ML-r2SCAN predicts that Ni3Cu2CaO6 in Cmme, no. 67 (at T = 300 K) has a frequency below which heat is carried (50%) of 75.9 cm-1.

ML-r2SCAN gives AlSrB3O7 in Cmme, no. 67 (at T = 300 K) a frequency below which heat is carried (50%) of 101 cm-1.

ML-r2SCAN gives Zr2N2S in P-3m1, no. 164 (at T = 300 K) a frequency below which heat is carried (50%) of 105 cm-1.

ML-r2SCAN gives HfAgLaS4 in Pbcn, no. 60 (at T = 300 K) a frequency below which heat is carried (50%) of 32.7 cm-1.

ML-r2SCAN+rVV10 gives In2CaTe2Se2 in P-1, no. 2 (at T = 300 K) a frequency below which heat is carried (50%) of 27.6 cm-1.

ML-r2SCAN+U predicts that V2HfCoO8 in Cmmm, no. 65 (at T = 300 K) has a frequency below which heat is carried (50%) of 85.9 cm-1.

ML-r2SCAN+U gives Co2ScSnO6 in R3 (at 300 K) a frequency below which heat is carried (50%) of 74.1 cm-1.

ML-r2SCAN predicts that GaFeCe3S7 in P63, no. 173 (at T = 300 K) has a frequency below which heat is carried (50%) of 32.5 cm-1.

ML-r2SCAN predicts that Ca3HgO4 in Pmn21, no. 31 (at T = 300 K) has a frequency below which heat is carried (50%) of 48.4 cm-1.

ML-r2SCAN predicts that Sr2Sn3O8 in P63mc (at 300 K) has a frequency below which heat is carried (50%) of 50.8 cm-1.

ML-r2SCAN+U gives NiV2O10S2 in P-1, no. 2 (at T = 300 K) a frequency below which heat is carried (50%) of 70.9 cm-1.

ML-r2SCAN gives RuSr2O2Se2 in C2/m, no. 12 (at T = 300 K) a frequency below which heat is carried (50%) of 60.3 cm-1.